Neural-network predictions (not calculations)

Calculations on NaBr(110) deposited on CaIr$_{2}$P$_{2}$(0001) with ML-r²SCAN+rVV10 with HSE06 band edges yield a valence band offset E$_{v}$(NaBr) − E$_{v}$(CaIr$_{2}$P$_{2}$) of -3.60 eV.
With ML-r²SCAN+rVV10 with HSE06 band edges, we obtain for Pa-3 PtAs2(110) on P63/mmc WS2(0001) a valence band offset E$_{v}$(PtAs$_{2}$) − E$_{v}$(WS$_{2}$) of 0.14 eV.
With ML-r²SCAN+rVV10 with HSE06 band edges, we obtain for Fm-3m NaCl(110) on R-3m RbHoO2(10-14) (remark: 4f levels left out) a valence band offset E$_{v}$(NaCl) − E$_{v}$(RbHoO$_{2}$) of -1.93 eV.
With ML-r²SCAN+rVV10 with HSE06 band edges, we obtain for Cu$_{2}$CdSnTe$_{4}$(001) deposited on PbS(100), fit 2 a valence band offset E$_{v}$(Cu$_{2}$CdSnTe$_{4}$) − E$_{v}$(PbS) of 0.16 eV.
With ML-r²SCAN+rVV10 with HSE06 band edges, we obtain for Pmc21 InGaN2(100) [wurtzite (11-20)] on P4/nmm SnO(001) a valence band offset E$_{v}$(InGaN$_{2}$) − E$_{v}$(SnO) of -0.90 eV.
Calculations on tetragonal PbTiO$_{3}$(100) deposited on RbDyO$_{2}$(0001) with ML-r²SCAN+rVV10 with HSE06 band edges (remark: 4f levels left out) yield a valence band offset E$_{v}$(PbTiO$_{3}$) − E$_{v}$(RbDyO$_{2}$) of -1.91 eV.
With ML-r²SCAN+rVV10 with HSE06 band edges, we obtain for Ga$_{2}$AsP(100) [zincblende (110)] deposited on InGaN$_{2}$(110) [wurtzite (10-10)] a valence band offset E$_{v}$(Ga$_{2}$AsP) − E$_{v}$(InGaN$_{2}$) of 1.16 eV.
Calculations on Pnma LaLuO3(100) on Fdd2 PdF4(110) with ML-r²SCAN+rVV10 with HSE06 band edges yield a valence band offset E$_{v}$(LaLuO$_{3}$) − E$_{v}$(PdF$_{4}$) of 0.99 eV.
With ML-r²SCAN+rVV10 with HSE06 band edges, we obtain for SrMg$_{2}$Sb$_{2}$(10$\bar{1}$1) deposited on BiOF(001) a valence band offset E$_{v}$(SrMg$_{2}$Sb$_{2}$) − E$_{v}$(BiOF) of 4.08 eV.
With ML-r²SCAN+rVV10 with HSE06 band edges, we obtain for GaAs(110) deposited on cubic GaN(110) a valence band offset E$_{v}$(GaAs) − E$_{v}$(GaN) of 1.71 eV.
With ML-r²SCAN+rVV10 with HSE06 band edges, we obtain for RbSmSe$_{2}$(11$\bar{2}$0) deposited on Bi$_{2}$Te$_{3}$(0001) (remark: 4f levels left out) a valence band offset E$_{v}$(RbSmSe$_{2}$) − E$_{v}$(Bi$_{2}$Te$_{3}$) of 0.11 eV.
With ML-r²SCAN+rVV10 with HSE06 band edges, we obtain for Pmc21 InGaN2(100) [wurtzite (11-20)] on R-3m BaGeF6(10-10) a valence band offset E$_{v}$(InGaN$_{2}$) − E$_{v}$(BaGeF$_{6}$) of 5.14 eV.